Learned estimates of DFT results for known or invented materials (not first-principles results).

Q: What does ML-r2SCAN give for a (100)-oriented Ba3In2O5Te surface [P4/mmm, #123]?
A: The surface energy per unit area is 0.72 J m⁻².

Task: estimate the ML-r²SCAN with HSE06 band edges result for NiZn on 6H-SiC(000-1) (remark: this method failed a lab check).
Answer: barrier height Φ_Bn 0.98 eV

Q: What does ML-r2SCAN give for C5Ti2V4 [R-3m, #166]?
A: The electrical resistivity at 300 K is 31.7 uOhm cm.

Q: What does ML-r2SCAN give for amorphous Sb48Y42Sr10 oxide (remark: a learned potential made the glass)?
A: The formation energy is -2.69 eV per atom.

Task: estimate the ML-r2SCAN result for a (110)-oriented ordered NdMg0.25Zn0.75AsO surface [Pmc2_1, #26].
Answer: surface energy per unit area 0.91 J m⁻²

Task: estimate the ML-r2SCAN result for IrPr3Sc7 [Amm2, #38].
Answer: rigidity modulus 24.7 GPa

Q: What does ML-r²SCAN+U give for ordered Sr0.75Ca0.25O [Cmmm, #65] (at 300 K)?
A: The k_L (no isotope scattering) is 6.8 W m-1 K-1.

Q: What does ML-HSE06 give for B on the C site in CGe [P3m1, #156] (remark: further charges may be stable)?
A: The ε(+1/0) − E_v is 0.07 eV.

Q: What does ML-r²SCAN+rVV10 give for amorphous Ge0.25Te0.34S0.41 (remark: a learned potential made the glass)?
A: The formation energy is -0.13 eV per atom.

Task: estimate the ML-r2SCAN result for GaMnRh3Si [P3m1, #156].
Answer: bare plasma frequency ω_pl 4.08 eV

Q: What does ML-HSE06 give for N on the O site in GaGeO3 [P-31m, #162] (remark: further charges may be stable)?
A: The ε(0/−1) − E_v is 2.05 eV.

Task: estimate the ML-HSE06 + SOC result for the In0.9375Al0.0625As0.875Sb0.125/In0.3125Ga0.6875As0.3125Sb0.6875 interface on a (001) GaSb substrate (remark: this method failed a lab check).
Answer: valence-band edge of In0.9375Al0.0625As0.875Sb0.125 above that of In0.3125Ga0.6875As0.3125Sb0.6875 -0.37 eV

Q: What does ML-r2SCAN give for Pt and Te on each other's sites in PtTe [P4_2/mmc, #131] (charge: 0)?
A: The formation energy of a close antisite pair is 2.88 eV.

Task: estimate the ML-r2SCAN result for a (110)-oriented BiSnTa8 surface [P4mm, #99].
Answer: surface energy per unit area 1.72 J m⁻²

Task: estimate the ML-r²SCAN+rVV10 result for Br4GaHg [P-42c, #112] (remark: without LO-TO splitting).
Answer: highest optical phonon frequency at Γ 285 cm-1

Q: What does ML-r²SCAN+U give for Ba2Yb6O11 [Pnnm]?
A: The E_form is -3.38 eV per atom.

Q: What does ML-r2SCAN give for the (011) surface of Ca4Al [Immm]?
A: The surface energy per unit area is 0.57 J m⁻².

Q: What does ML-r2SCAN give for a (10-10)-oriented MnNi3Y2 surface [P6_3/mmc, #194]?
A: The r²SCAN adsorption energy of N is -2.22 eV.

Task: estimate the ML-r²SCAN+U and HSE06 result for BaIn2O6V [P6_3/mmc, #194].
Answer: static ε_r 26.6

Q: What does ML-RPBE give for a (111)-oriented B4Co7Zn surface [Cmmm, #65]?
A: The C adsorption energy (RPBE) is 1.69 eV.

Q: What does ML-HSE06 give for La2MnO6Sr [P6_3/mmc, #194]?
A: The E_form is -2.91 eV per atom.

Task: estimate the ML-r²SCAN and r²SCAN+rVV10 result for Lu2SSe2 [Immm, #71].
Answer: static ε_r 14.3

Q: What does ML-HSE06 give for Cu2GeOSc2Ti [I4/mmm, #139]?
A: The estimated E_g is 0.00 eV.

Q: What does ML-r2SCAN give for AgDyS2Zr [C2/m, #12]?
A: The E_form is -1.50 eV per atom.

Task: estimate the ML-r²SCAN with HSE06 band edges result for a Zn/O-terminated diamond (111) stack (remark: this method failed a lab check).
Answer: barrier height Φ_Bn 4.20 eV

Task: estimate the ML-HSE06 result for Li on the Ca site in orthorhombic Ca2Ge (remark: further charges may be stable).
Answer: ε(0/−1) − E_v 0.00 eV

Task: estimate the ML-HSE06 result for AlGaSe3 [Pmc2_1, #26].
Answer: estimated E_g 2.42 eV

Task: estimate the ML-r²SCAN+rVV10 with HSE06 band edges result for the orthorhombic ZnGeN2 (010)/tetragonal Sr4As2O (001) heterojunction.
Answer: valence-band edge of ZnGeN2 above that of Sr4As2O -1.47 eV

Task: estimate the ML-r²SCAN+rVV10 with HSE06 band edges result for tetragonal TiSb2 (110) on a cubic PbS (100) substrate (remark: this method failed a lab check).
Answer: barrier height Φ_Bn -0.04 eV

Task: estimate the ML-r2SCAN result for B4Fe2Mn [Immm, #71].
Answer: electrical resistivity at 300 K 25.4 uOhm cm

Q: What does ML-r²SCAN+rVV10 give for TlTaBr3Cl3 [R3m]?
A: The hole effective mass is 1.71 mₑ.

Q: What does ML-r2SCAN give for a (001)-oriented Ba2Ca2Cu3EuO8 surface [P4/mmm, #123]?
A: The workfunction is 1.80 eV.